ordered Ba1.5Ca0.5MgTeO6 [R3m] was studied in ML-r2SCAN meta-GGA, where its maximum effective transverse piezoelectric stress constant of a clamped thin film equals 0.169 C/m². Within ML-r2SCAN+rVV10 and r2SCAN, Mg3Te2Se [Cc] is found to have a maximum effective transverse piezoelectric stress constant of a clamped thin film of 0.187 C/m². ordered Ba0.5Ca0.5CO3 [Pmc2_1] was studied in ML-r2SCAN meta-GGA, where its maximum effective transverse piezoelectric stress constant of a clamped thin film equals 0.238 C/m². Within ML-r2SCAN+U and HSE06, VNiAg2S4 [P-42m] is found to have a maximum effective transverse piezoelectric stress constant of a clamped thin film of 0.103 C/m². Within ML-r2SCAN+U and HSE06, MgSc2VO6 [P1] is found to have a maximum effective transverse piezoelectric stress constant of a clamped thin film of 1.11 C/m². ordered Sr0.5Ca0.5SiO3 [Pnn2] was studied in ML-r2SCAN meta-GGA, where its maximum effective transverse piezoelectric stress constant of a clamped thin film equals 0.206 C/m². Within ML-r2SCAN meta-GGA, NbPaYNd3O11 [Imm2] is found to have a maximum effective transverse piezoelectric stress constant of a clamped thin film of 1.08 C/m². Within ML-r2SCAN meta-GGA, GeSi2As3 [Cm] is found to have a maximum effective transverse piezoelectric stress constant of a clamped thin film of 0.132 C/m². Within ML-r2SCAN and PBEsol+U, Mg2La2S5 [Cmc2_1] is found to have a maximum effective transverse piezoelectric stress constant of a clamped thin film of 0.70 C/m². Within ML-r2SCAN meta-GGA, TiOSe [P2_13] is found to have a maximum effective transverse piezoelectric stress constant of a clamped thin film of 0.86 C/m². NaSr3Cu3Gd3O9F4 [R3m] was studied in ML-r2SCAN meta-GGA, where its maximum effective transverse piezoelectric stress constant of a clamped thin film equals 0.349 C/m². Ca7CdS4O4 [I-4m2] was studied in ML-r2SCAN meta-GGA, where its maximum effective transverse piezoelectric stress constant of a clamped thin film equals 0.47 C/m².